Surrogate-model predictions for known or invented materials.

K8Al2O7 [P21/c] by ML-r2SCAN => orientation-averaged linear expansion coefficient α(300 K) 20.0 ppm/°C
Hf23As18N6 [R32, #155] by ML-r2SCAN => orientation-averaged linear expansion coefficient α(300 K) 8.3 ppm/°C
SrY6TeO13 [R-3] by ML-r2SCAN => orientation-averaged linear expansion coefficient α(300 K) 7.7 ppm/°C
Na2AmIO6 [R-3, #148] by ML-r²SCAN, quasi-harmonic to first order => mean linear thermal expansion coefficient at 300 K from r2SCAN 12.8 ppm/°C
TmSi2C2 [P4/mbm, #127] by ML-r²SCAN, quasi-harmonic to first order => mean linear thermal expansion coefficient at 300 K from r2SCAN 6.5 ppm/°C
LiNbO3 [R3c, #161] by ML-r²SCAN, quasi-harmonic to first order => mean linear thermal expansion coefficient at 300 K from r2SCAN 13.1 ppm/°C
Ru4Al3Si [P4/mmm, #123] by ML-r²SCAN, quasi-harmonic to first order => mean linear thermal expansion coefficient at 300 K from r2SCAN 7.7 ppm/°C
KCaWReO8 [I-4] by ML-r²SCAN, quasi-harmonic to first order => mean linear thermal expansion coefficient at 300 K from r2SCAN 17.7 ppm/°C